compound, theory, remark, result
a-YO1.09N0.27 on 1L molybdenum disulfide, ML-r2SCAN with hybrid band edges, a learned potential made the glass; this method failed a lab check, conduction-band offset ΔEc (Y1O1.09N0.27 relative to MoS2) 2.76 eV
a-Ti0.9Er0.1O1.95 on 1L tungsten diselenide, ML-r2SCAN with hybrid band edges, a learned potential made the glass; this method failed a lab check; 4f levels left out, conduction-band offset ΔEc (Ti0.9Er0.1O1.95 relative to WSe2) -0.21 eV
a-Hf0.8Sr0.2O1.31N0.33 on 4H-SiC, ML-r2SCAN with hybrid band edges, a learned potential made the glass; this method failed a lab check, conduction-band offset ΔEc (Hf0.8Sr0.2O1.31N0.33 relative to 4H-SiC) 0.42 eV
amorphous Zr0.8Si0.2O2 on Ge, ML-r2SCAN with hybrid band edges, a learned potential made the glass; this method failed a lab check, conduction-band offset ΔEc (Zr0.8Si0.2O2 relative to Ge) 2.43 eV
amorphous Tm0.9B0.1O2.4 on monolayer WS2, ML-r2SCAN with hybrid band edges, a learned potential made the glass; this method failed a lab check; 4f levels left out, conduction-band offset ΔEc (Tm0.9B0.1O2.4 relative to WS2) 2.51 eV
amorphous Zr0.8Sc0.2O1.9 on InAs, ML-r2SCAN with hybrid band edges, a learned potential made the glass; this method failed a lab check, conduction-band offset ΔEc (Zr0.8Sc0.2O1.9 relative to InAs) 2.96 eV
a-NbO1.52N0.65 on indium phosphide, ML-r2SCAN with hybrid band edges, a learned potential made the glass; this method failed a lab check, conduction-band offset ΔEc (Nb1O1.52N0.65 relative to InP) 0.83 eV
a-Al2O3 on indium antimonide, ML-r2SCAN with hybrid band edges, a learned potential made the glass; this method failed a lab check, conduction-band offset ΔEc (Al2O3 relative to InSb) 3.38 eV
a-Mg0.7La0.3O1.15 on gallium nitride, ML-r2SCAN with hybrid band edges, a learned potential made the glass; this method failed a lab check, conduction-band offset ΔEc (Mg0.7La0.3O1.15 relative to GaN) 1.32 eV
a-Al0.7Ga0.3O1.5 on germanium, ML-r2SCAN with hybrid band edges, a learned potential made the glass; this method failed a lab check, conduction-band offset ΔEc (Al0.7Ga0.3O1.5 relative to Ge) 1.76 eV
amorphous Ta2Ti2O9 on InP, ML-r2SCAN with hybrid band edges, a learned potential made the glass; this method failed a lab check, conduction-band offset ΔEc (Ta2Ti2O9 relative to InP) 1.53 eV
a-Zr0.7Y0.3O1.85 on 4H-SiC, ML-r2SCAN with hybrid band edges, a learned potential made the glass; this method failed a lab check, conduction-band offset ΔEc (Zr0.7Y0.3O1.85 relative to 4H-SiC) 0.28 eV
a-Al0.5Dy0.5O1.09N0.27 on germanium, ML-r2SCAN with hybrid band edges, a learned potential made the glass; this method failed a lab check; 4f levels left out, conduction-band offset ΔEc (Al0.5Dy0.5O1.09N0.27 relative to Ge) 2.35 eV
a-Hf0.7B0.3O1.59N0.18 on 3C-SiC, ML-r2SCAN with hybrid band edges, a learned potential made the glass; this method failed a lab check, conduction-band offset ΔEc (Hf0.7B0.3O1.59N0.18 relative to 3C-SiC) 2.36 eV
a-Ti0.5Be0.5O1.29N0.14 on 3C-SiC, ML-r2SCAN with hybrid band edges, a learned potential made the glass; this method failed a lab check, conduction-band offset ΔEc (Ti0.5Be0.5O1.29N0.14 relative to 3C-SiC) 1.05 eV
a-Si0.9Al0.1O1.95 on 1L molybdenum diselenide, ML-r2SCAN with hybrid band edges, a learned potential made the glass; this method failed a lab check, conduction-band offset ΔEc (Si0.9Al0.1O1.95 relative to MoSe2) 2.55 eV